Surrogate-model predictions for real and hypothetical materials (not first-principles results).

Calculations on Ag4LiCl5 [C2/m, no. 12] with ML-DFT (r2SCAN) yield an average electron effective mass of 0.4 m0.
Calculations on PbPr2GeO6 [R3, no. 146] with ML-r²SCAN+U yield an average electron effective mass of 1.0 m0.